| Compound | Symmetry | Method | Predicted band gap [eV] |
|---|---|---|---|
| AlBe<sub>15</sub>Sb<sub>5</sub>O<sub>28</sub> | No. 160 | ML-r²SCAN | 3.41 |
| Al<sub>4</sub>AgCu<sub>5</sub> | No. 123 | ML-r²SCAN | 0.00 |
| Ti<sub>4</sub>K<sub>4</sub>OI<sub>12</sub> | No. 8 | ML-r²SCAN+U | 1.14 |
| GaCs<sub>2</sub>Te<sub>3</sub>O<sub>12</sub> | No. 166 | ML-r²SCAN | 0.00 |
| Li5In10As | P4/mmm | ML-r²SCAN+rVV10 | 0.00 |
| Co<sub>3</sub>Au<sub>5</sub> | No. 62 | ML-r²SCAN | 0.00 |
| Ti<sub>4</sub>CP<sub>3</sub> | No. 2 | ML-r²SCAN | 0.00 |
| LaAl2Ga6Co | F-43m | ML-r²SCAN | 0.00 |
| Al<sub>3</sub>InSb<sub>4</sub> | No. 215 | ML-r²SCAN+rVV10 | 1.21 |
| WMn<sub>4</sub>TiC<sub>3</sub> | No. 38 | ML-r²SCAN | 0.00 |
| NiCuF<sub>3</sub> | No. 14 | ML-r²SCAN+U | 1.08 |
| Sn<sub>2</sub>Lu<sub>2</sub>B | No. 166 | ML-r²SCAN | 0.00 |